Estimates from a network trained on simulations for materials that may not exist (not simulated directly).

ML-DFT (r2SCAN) predicts that YTeBr (space group Pnma) has a bulk elastic modulus of 21.1 GPa. ML-DFT (r2SCAN) gives Ba2NiGa (space group R3m) a formation energy per atom of -0.25 eV atom⁻¹. ML-DFT (r2SCAN) gives a (101)-oriented ZnTiN surface (space group P4/nmm) a surface formation energy of 1.37 J/m². an ML model of a dielectric-dependent hybrid with spin–orbit coupling gives the La0.5Y0.5InO3/Ba0.5Sr0.5Zr0.75Sn0.25O3 heterojunction (substrate: Ca0.5Pb0.5HfO3(001)) (remark: this method failed a lab check) a valence-band offset (La0.5Y0.5InO3 minus Ba0.5Sr0.5Zr0.75Sn0.25O3) of 0.73 eV. ML-r2SCAN with hybrid band edges predicts that the DyInO3/GaN heterojunction (remark: a learned potential made the glass; this method failed a lab check; 4f levels left out) has a conduction band discontinuity (DyInO3 relative to GaN) of -0.52 eV. ML-r2SCAN with HSE06 band edges predicts that Zr2Pd on 4H-SiC(0001) (remark: this method failed a lab check) has a barrier height ΦBn of 1.12 eV. ML-r2SCAN+rVV10 gives Sr (111) on a GaN (10−10) (wurtzite type) substrate (remark: this method failed a lab check) an ideal work of separation (W_sep) of 1.75 J/m². ML-hybrid DFT (HSE06) gives Ag3BiS3 (space group R3c) an electronic part of the relative permittivity (εel) of 7.83. ML-r2SCAN+rVV10 gives Rh (001) on a MoC (10−10) (tungsten carbide type) substrate (remark: this method failed a lab check) an ideal work of separation (W_sep) of 5.49 J/m². ML-HSE06 with spin–orbit coupling gives the GaAs0.3125P0.5625Sb0.125/SiGe (Ge fraction 0.25) heterojunction (substrate: Ge(001)) (remark: this method failed a lab check) a conduction-band offset (Si0.75Ge0.25 minus GaAs0.3125P0.5625Sb0.125) of -0.69 eV. ML-r2SCAN+rVV10 with HSE06 band edges gives Fm-3m Ag(100) on P21/c GeS2(001) (remark: this method failed a lab check) a barrier height ΦBn of 0.96 eV. ML-r2SCAN+rVV10 predicts that ordered K0.5Rb0.5AlCl4 (space group R-3) has a hole effective mass of 10.2 m0.